Predictions of a model fitted to DFT for materials that may not exist (not first-principles results):

- Mn2V8Cu6S17 in I-42m, Cu and S on each other's sites, charge: 0: ML-r2SCAN energy to exchange two nearby atoms 3.10 eV
- monoclinic HfPbSi₂O₇ in C2, monoclinic: ML-r2SCAN static permittivity 22.4
- bixbyite-type Sc₂O₃(110)/Al(111) interface: ML-r²SCAN+rVV10 with HSE06 band edges electron barrier 1.45 eV
- Fe(110)/InGaZnO₄(112̄0) Schottky contact: ML-r²SCAN+rVV10 with HSE06 band edges (remark: this method failed a lab check) electron barrier -0.03 eV